Surrogate-model predictions

α-Al2O3 (space group R-3c), Hf on Al's site next to Sb on Al's site; ML-estimated HSE06 hybrid DFT (remark: shallow levels aren't counted); (3-/2-) defect level below the bottom of the conduction band: 0.48 eV
wurtzite AlN (space group P63mc), Li on Al's site next to interstitial Cr; ML-estimated HSE06 hybrid DFT (remark: shallow levels aren't counted); (2-/-) defect level below the bottom of the conduction band: 0.36 eV
bixbyite In2O3 (space group Ia-3), Si on In's site next to interstitial N; ML-predicted HSE06 hybrid DFT (remark: shallow levels aren't counted); (+/2+) defect level below the bottom of the conduction band: 0.82 eV
3C-silicon carbide (space group F-43m), carbon-on-silicon antisite adjacent to a substitutional vanadium impurity at the carbon site; estimated HSE06 hybrid DFT (remark: shallow levels aren't counted); donor ionization energy (0/+): 0.73 eV
silicon (Si), Cr$_\text{i}$-Fe$_\text{i}$ associate; estimated HSE06 hybrid DFT (remark: shallow levels aren't counted); (+/2+) defect level below the bottom of the conduction band: 0.71 eV
2H-tungsten disulphide, Be$_\text{W}$-N$_\text{S}$ associate; estimated HSE06 hybrid DFT (remark: shallow levels aren't counted); (2-/-) defect level below the bottom of the conduction band: 0.78 eV
zinc-blende GaAs (space group F-43m), Mg on Ga's site next to P on Ga's site; estimated HSE06 hybrid DFT (remark: shallow levels aren't counted); donor ionization energy (0/+): 0.25 eV
gallium(III) nitride (GaN), Nb$_\text{Ga}$-O$_\text{N}$ associate; ML-estimated HSE06 hybrid DFT (remark: shallow levels aren't counted); (+/2+) defect level below the bottom of the conduction band: 1.26 eV